All values below are estimates from a machine-learned model of what the named method would give, not calculations or measurements. Some random noise has been added.

Within the surrogate r²SCAN+rVV10 approximation, the relaxed work of separation for a film of Ir(001) on baddeleyite-structured ZrO2(-111) with 10.1 H atoms per square nanometre at the interface (remark: this method failed a lab check: a work of adhesion's change between two substrates) takes the value 1.0 J m⁻².
We report the surrogate r2SCAN bulk-to-interface transfer energy (dopant energy at the best interface site minus that in the semiconductor) for the Fe_i defect at the interface of Si(111) with an overlayer of BeAu (remark: an idealized interface) as -1.5 eV.
The value we adopt for the surrogate HSE06 Eb for neutral defects (positive = bound) of a defect pair of hydrogen at an interstitial site and nitrogen at an interstitial site in zinc-blende Si0.5Ge0.5 (an ordered alloy) is about 2.83 eV.
For reference, the surrogate r2SCAN interfacial work of separation (both surfaces relaxed, impurity retained by the one that binds it more strongly) for the Au(001)/α-cristobalite-structured SiO2(101) interface after the addition of 3/4 ML of H (remark: not checked against measurements) is 0.0 J m⁻².
The surrogate r2SCAN data give the interface segregation energy (lowest-energy interface site minus semiconductor bulk site) for an interstitial Au atom at the interface that Si(111) forms with WGe2 (remark: an idealized interface) as -1.94 eV.
The predicted interface segregation energy for Ni at an interstitial site at the plane of contact between LaCu2 and Si(001) (remark: an idealized interface), using surrogate r2SCAN, is about -1.8 eV.
Note on the Zn-Mg pair (Zn_Ge–Mg_Ge) in zinc blende SiGe (chemically ordered alloy): binding energy (positive if they attract) (between neutral defects) with surrogate HSE06 is 0.7 eV.
System: the complex formed when interstitial Cl joins a vacant site bordered by four Be in substitutional positions in diamond cubic Si (Fd-3m); functional: surrogate HSE06; neutral-interstitial binding energy: 6.1 eV.
Q: What is the surrogate HSE06 binding energy E$_{b}$ (neutral defects, isolated defects minus complex) for a vacancy on the silicon sublattice paired with lanthanum replacing silicon in zinc-blende Si$_{0.5}$Ge$_{0.5}$ (chemically ordered alloy)? A: 3.39 eV.
